Machine-learning estimates, not calculations

We ran surrogate hybrid DFT (HSE06) on As on Ge's site next to interstitial Cr in diamond-cubic Ge (Fd-3m) (remark: shallow levels aren't counted) and found that its (2+/+) defect level above the top of the valence band is 0.3 eV.

We ran ML-estimated hybrid DFT (HSE06) on a substitutional C impurity at the Hf site next to an interstitial H atom in ordered Hf0.5Zr0.5O2 (Pc, monoclinic) (an ordered alloy) (remark: shallow levels aren't counted) and found that its (−/3−) defect level above the top of the valence band is 4.62 eV.

We ran ML-estimated hybrid DFT (HSE06) on a substitutional Hf impurity at the Al site next to a substitutional P impurity at the N site in wurtzite AlN (remark: shallow levels aren't counted) and found that its acceptor ionization energy (0/−) is 5.2 eV.

We ran ML-hybrid DFT (HSE06) on an As monovacancy next to an interstitial K atom in CuAu-type In0.5Ga0.5As (an ordered alloy) (remark: shallow levels aren't counted) and found that its (2+/0) defect level above the top of the valence band is 0.5 eV.